Estimates for ideal, clean interfaces

formula; method; ideal work of separation [J/m2]
HfH2(112)/HfN(100) stack; surrogate r2SCAN+rVV10; 2.66
TbZn(100)/NiSi(001) stack; surrogate r2SCAN+rVV10; 3.49